# Neural-network predictions

Q: What does ML-r2SCAN meta-GGA give for hexagonal Ti3Pt18Sn19 (P6/mmm, no. 191)?
A: The estimated band gap is 0.00 eV.

Q: What does ML-r2SCAN, from the Fermi surface give for monoclinic iron triantimonide (FeSb3) (P21/m, no. 11)?
A: The direction-averaged plasma frequency is 2.21 eV.